Surrogate-model predictions for known or invented materials (not calculations)

[ML-r2SCAN] BiCaGaSn (Amm2): Poisson's ratio ν = 0.290
[ML-r2SCAN] Cs6BaRa2As6O18 (C2/m): elastic modulus c44 = 15.2 GPa